Surrogate-model predictions for known or invented materials (not first-principles results):

an ML model of a dielectric-dependent hybrid with spin–orbit coupling gives the SrSn0.25Ti0.75O3/SrTiO3 heterojunction, (001) orientation, at the in-plane lattice constant of KTa0.5Nb0.5O3 (remark: this method failed a lab check) a valence band offset ΔEv (positive if lower in SrTiO3) of -0.27 eV.
an ML model of a dielectric-dependent hybrid with spin–orbit coupling gives the LaAl0.25Sc0.75O3/SrZr0.75Sn0.25O3 heterojunction, (001) orientation, at the in-plane lattice constant of SrTiO3 (remark: this method failed a lab check) a valence band offset ΔEv (positive if lower in SrZr0.75Sn0.25O3) of 0.64 eV.